Machine-learning estimates, not calculations

ML-predicted r2SCAN+rVV10 run on fcc copper(111) on top of tetragonal palladium sulfide (001) (remark: this method failed a lab check: work of separation) finished: ideal work of separation (W_sep) = 2.07 J m-2
ML-predicted r2SCAN+rVV10 run on orthorhombic Ti6Ge5(010) on top of tetragonal digallium pentatelluride (101) (remark: this method failed a lab check: work of separation) finished: ideal work of separation (W_sep) = 1.72 J m-2
ML-predicted r2SCAN+rVV10 run on Fm-3m Co2MnGe(110) on Immm V3B4(001) finished: ideal work of separation (W_sep) = 4.67 J m-2
ML-predicted r2SCAN+rVV10 run on trigonal calcium iodide (0001) on top of rhombohedral cadmium chloride (0001) finished: ideal work of separation (W_sep) = 0.15 J m-2
ML-predicted r2SCAN+rVV10 run on orthorhombic Ti3B4(001) on top of orthorhombic Zr3AlN(021) finished: ideal work of separation (W_sep) = 3.18 J m-2
ML-predicted r2SCAN+rVV10 run on trigonal titanium ditelluride (0001) on top of tetragonal tellurium dioxide (101) (remark: this method failed a lab check: work of separation) finished: ideal work of separation (W_sep) = 0.24 J m-2
ML-predicted r2SCAN+rVV10 run on cubic ZrRu(100) on top of orthorhombic bismuth vanadate (010) (remark: this method failed a lab check: work of separation) finished: ideal work of separation (W_sep) = 3.45 J m-2
ML-predicted r2SCAN+rVV10 run on cubic calcium(100) on top of orthorhombic Ba2PdF6(100) (remark: this method failed a lab check: work of separation) finished: ideal work of separation (W_sep) = 2.93 J m-2
ML-predicted r2SCAN+rVV10 run on cobalt aluminide (110) deposited on Sr-ended strontium stannate (010) (remark: this method failed a lab check: a work of adhesion's change between two substrates) finished: separation work = 0.97 J m-2
ML-predicted r2SCAN+rVV10 run on rhombohedral Ba2PCl(10-14) on top of tetragonal Sr4P2O(001) finished: ideal work of separation (W_sep) = 1.09 J m-2
ML-predicted r2SCAN+rVV10 run on tetragonal Nb3Si2(100) on top of ε-Cu15Si4(100) finished: ideal work of separation (W_sep) = 3.82 J m-2
ML-predicted r2SCAN+rVV10 run on ferroelectric orthorhombic hafnium oxide (100) on top of cubic RuGe(100) finished: ideal work of separation (W_sep) = 1.41 J m-2
ML-predicted r2SCAN+rVV10 run on rhombohedral lanthanum aluminate (01-12) on top of cubic ceria(110) finished: ideal work of separation (W_sep) = 1.31 J m-2
ML-predicted r2SCAN+rVV10 run on Pm-3n Cr3Si(100) on I4/mmm Ca4Sb2O(001) (remark: this method failed a lab check: work of separation) finished: ideal work of separation (W_sep) = 1.91 J m-2
ML-predicted r2SCAN+rVV10 run on Fm-3m Co2MnGa(110) on R-3m KYS2(10-14) (remark: this method failed a lab check: work of separation) finished: ideal work of separation (W_sep) = 1.11 J m-2
ML-predicted r2SCAN+rVV10 run on cubic LaPd3(100) on top of ZrSi2-type hafnium digermanide (010) finished: ideal work of separation (W_sep) = 3.31 J m-2
ML-predicted r2SCAN+rVV10 run on hexagonal pentatitanium trisilicide (10-10) on top of rhombohedral barium hexafluorostannate (01-12) (remark: this method failed a lab check: work of separation) finished: ideal work of separation (W_sep) = 3.68 J m-2
ML-predicted r2SCAN+rVV10 run on CsCl-type NdZn(111) on top of cubic TiW(110) [bcc (110)] finished: ideal work of separation (W_sep) = 3 J m-2
ML-predicted r2SCAN+rVV10 run on trigonal titanium ditelluride (0001) on top of hexagonal SrIn2P2(0001) (remark: this method failed a lab check: work of separation) finished: ideal work of separation (W_sep) = 0.83 J m-2
ML-predicted r2SCAN+rVV10 run on hexagonal Nb2AlC(0001) on top of fluorite thorium dioxide (110) (remark: this method failed a lab check: work of separation) finished: ideal work of separation (W_sep) = 1.66 J m-2
ML-predicted r2SCAN+rVV10 run on cubic ruthenium aluminide (100) on top of tetragonal Ti4O5(001) finished: ideal work of separation (W_sep) = 4.09 J m-2
ML-predicted r2SCAN+rVV10 run on Fm-3m Rb2PtCl6(100) on P213 RuGe(100) finished: ideal work of separation (W_sep) = 0.46 J m-2
ML-predicted r2SCAN+rVV10 run on P-3m1 PtSe2(0001) on Fd-3m Si(111) (remark: this method failed a lab check: work of separation) finished: ideal work of separation (W_sep) = 1.65 J m-2
ML-predicted r2SCAN+rVV10 run on Fm-3m HoS(100) on Pnma SrHfO3(010) (remark: this method failed a lab check: work of separation) finished: ideal work of separation (W_sep) = 1.31 J m-2